A fitted model's guesses for real and hypothetical materials (not first-principles results):

Formula  Method  Remark  p-type Schottky barrier height [eV]
Ir(100) (Fm-3m)/InS(100) (Pnnm) Schottky contact  ML-r2SCAN+rVV10 with HSE06 band edges  this method failed a lab check  1.53